Estimated by a model fitted to DFT

With ML-estimated HSE06, we obtain for a nearest-neighbor pair of scandium at a tin site and boron at a tin site in alpha-SnO in P4/nmm an equilibrium binding energy at mid-gap of 0.55 eV.

Calculations on the first-neighbour pair formed by substitutional In on the Zr site and substitutional Cu on the Hf site in Hf0.5Zr0.5O2 in hafnia's polar orthorhombic form, with Hf and Zr in alternate (001) planes with ML-predicted HSE06 yield a neutral complex dissociation energy of 0.91 eV.

With surrogate HSE06, we obtain for the nearest-neighbour configuration of K at an interstitial site and N on the O sublattice in sapphire (Al2O3) a binding energy (positive if they attract) (N_O(0) + K_i(+1) → N_O–K_i(+1)) of 0.2 eV.

Calculations on H at an interstitial site adjacent to substitutional Te on the O site in hexagonal La2O3 in P-3m1 with ML-HSE06 (remark: shallow levels aren't counted) yield a position of the -1/-3 level above the VBM of 5.25 eV.

With ML-estimated HSE06, we obtain for Be occupying one Hf site directly beside a vacant Hf site in monoclinic HfO2 a defect-pair binding energy for Be_Hf(-2) + v_Hf(-4) → Be_Hf–v_Hf(-6) of -0.92 eV.

With ML-r2SCAN, we obtain for Co interstitial in charge state +2 in SiC in P63mc (4H) a kinetic barrier to long-range diffusion of 2.11 eV.

With ML-estimated HSE06, we obtain for a complex of substitutional In on the Ga sublattice and substitutional Sn on the Ga sublattice in alpha-GaN a binding energy (attraction positive) for In_Ga(0) + Sn_Ga(+1) → In_Ga–Sn_Ga(+1) of -0.02 eV.

Calculations on one Zr atom in place of a host B atom immediately neighbouring substitutional Se on the N site in h-BN in P63/mmc with surrogate HSE06 yield a binding energy (positive if they attract) (Fermi level at mid-gap) of -0.2 eV.

With ML-HSE06, we obtain for the nearest-neighbour pair of a single Fe interstitial and P substituting for Si in diamond cubic Si in Fd-3m a binding energy (positive if they attract) (P_Si(+1) + Fe_i(0) + e⁻ → P_Si–Fe_i(0)) of 0.01 eV.

With estimated HSE06, we obtain for an Al_Mg substitution next to a cobalt atom at an interstitial site in rock-salt MgO an equilibrium binding energy at the conduction band's bottom of 0.87 eV.

With ML-predicted HSE06, we obtain for Br on O's site next to N on O's site in α-quartz SiO2 a binding energy associated with Br_O(-1) + N_O(-1) → Br_O–N_O(-2) of -0.47 eV.

With ML-estimated HSE06, we obtain for a beryllium atom occupying a gallium site beside boron substituting for indium in In0.5Ga0.5As, with In and Ga in alternate (001) planes (the real alloy is mostly random) a stabilization energy of the pair in B_In(0) + Be_Ga(-1) → B_In–Be_Ga(-1) of -0.11 eV.